Output of a DFT surrogate for known or invented materials:

Formula & Symmetry & Method & Result \\
\hline
Ga$_4$AsP$_3$ & P$\bar{4}$3m, cubic & ML-r2SCAN, quasi-harmonic to first order & mean linear thermal expansion coefficient at 300 K from r2SCAN 5.6 ppm/°C \\
CuVO$_3$ & R$\bar{3}$, rhombohedral & ML-r2SCAN+rVV10, quasi-harmonic to first order & mean linear thermal expansion coefficient at 300 K from r2SCAN 13.0 ppm/°C \\
Ag$_2$Au$_3$ & P4/m, tetragonal & ML-r2SCAN, quasi-harmonic to first order & mean linear thermal expansion coefficient at 300 K from r2SCAN 18.6 ppm/°C \\
HfNiIr$_2$ & P4/mmm, tetragonal & ML-r2SCAN, quasi-harmonic to first order & mean linear thermal expansion coefficient at 300 K from r2SCAN 7.6 ppm/°C \\
GeP$_2$ & P$\bar{3}$m1, trigonal & ML-r2SCAN+rVV10, quasi-harmonic to first order & mean linear thermal expansion coefficient at 300 K from r2SCAN 12.6 ppm/°C \\
BO & Pnma, orthorhombic & ML-r²SCAN & mean linear CTE at 300 K 8.8 ppm/°C \\
Y$_3$Sc$_7$In$_3$Ag$_{18}$Pd & P2$_1$/c, monoclinic & ML-r²SCAN & mean linear CTE at 300 K 15.0 ppm/°C \\
BaUPO$_2$ & Cmcm, orthorhombic & ML-r2SCAN, quasi-harmonic to first order & mean linear thermal expansion coefficient at 300 K from r2SCAN 10.0 ppm/°C \\